These calculated values have been blurred a little, so none is exact.

For the V_Al-S_N complex in wurtzite AlN (remark: S_N–v_Al can rearrange into a lower defect), we find the approximate PBE0 trap level Et − Ev (0/+) to be 1.65 eV.
In this work, the max. ETS over solute jumps for Mg migration by the vacancy mechanism in TaN (P-6m2, WC-type, on Ta's site, paired with a vacancy of Ta) at the approximate r²SCAN level is about 0.80 eV.
[approximate r²SCAN] The activation barrier for migration along the (1 0 0) plane (upper bound) for Sn migration by the vacancy mechanism in HfO2 (P21/c, monoclinic, on Hf's site, paired with a vacancy of Hf, charge -4) is 3.24 eV.
With exchange and correlation described by approximate HSE06 with spin–orbit coupling, the barrier height for holes going from AlAs to GaP for the AlAs/GaP heterojunction grown on GaP0.875Sb0.125(001) is -0.2 eV.
The pairing energy (isolated defects minus complex) for neutral pair from neutral constituents for the As_Si-Al_Si complex in 4H-CSi, according to approximate HSE06, is about 3.4 eV.
With approximate HSE06, the pairing energy (isolated defects minus complex) for neutral pair from neutral constituents for F on O's site next to Hf on Y's site in cubic Y2O3 (Ia-3) is 0.3 eV.
Here the migration energy for two-dimensional diffusion in the (0 0 1) plane for interstitial Sb (Sb_i) diffusion in hexagonal BN (P63/mmc, No. 194, q = -1) (remark: The lowest form's or the saddle's largest moves, in the smaller cell and then in HSE06, add up to over 0.8 Å, so HSE06's value is less sure) is given by approximate r²SCAN as 0.17 eV.
The short answer is that the approximate LDA (VASP, on a learned potential's structure, mesh ang: 32) ΔE_seg per defect for a Σ = 3 (111) boundary in molybdenum with oxygen occupying interstice 1 (2-fold cell) is about -2.58 eV.
